A fitted model's guesses for possibly hypothetical materials (not simulated directly):

When C₇H₈N₆O₂Te in P1̄ is calculated with ML-hybrid DFT (HSE06), the estimated smallest direct gap is 3.24 eV.
We ran ML-hybrid DFT (HSE06) on Ba₃CaGeN₄ in P2₁3 and found that its estimated smallest direct gap is 2.46 eV.
We ran ML-r2SCAN+rVV10 on C28H24N8Te10Ge in P-1 and found that its estimated smallest direct gap is 0.90 eV.
We ran ML-hybrid DFT (HSE06) on K₂Rb₄Li₃In₃Sb₆ in I4̄ and found that its estimated smallest direct gap is 1.10 eV.
When RbBC₃BrF₉ in P2₁3 is calculated with ML-hybrid DFT (HSE06), the estimated smallest direct gap is 7.90 eV.
We ran ML-DFT (r2SCAN) on Li(O₂)₂ in P4/mbm and found that its estimated smallest direct gap is 0.42 eV.
When CsCrAs2TeS6 in C2 is calculated with ML-r2SCAN+rVV10, the estimated smallest direct gap is 1.69 eV.
We ran ML-hybrid DFT (HSE06) on PmCuOS in Pbcn (remark: 4f levels left out) and found that its estimated smallest direct gap is 2.93 eV.
When Fr₂MnAs₂O₆ in C2/m is calculated with ML-r2SCAN+U, the estimated smallest direct gap is 3.11 eV.
We ran ML-r2SCAN+U on BiZn₂₄V₁₅O₆₄ in Cm and found that its estimated smallest direct gap is 2.27 eV.
We ran ML-hybrid DFT (HSE06) on ordered Mg₀.₅Cd₀.₅GaBS₄ in P1̄ and found that its estimated smallest direct gap is 3.62 eV.
When TlBaTaS4 in P21/m is calculated with ML-r2SCAN+rVV10, the estimated smallest direct gap is 2.83 eV.
We ran ML-DFT (r2SCAN) on Gd₄Ti₃O₁₂ in P1̄ and found that its estimated smallest direct gap is 3.27 eV.
When Y₂BrF₅ in Immm is calculated with ML-DFT (r2SCAN), the estimated smallest direct gap is 5.25 eV.
We ran ML-DFT (r2SCAN) on SrGa2(P2O7)2 in P-1 and found that its estimated smallest direct gap is 5.71 eV.
When BeMnBi₂O₆ in C2/c is calculated with ML-hybrid DFT (HSE06), the estimated smallest direct gap is 2.66 eV.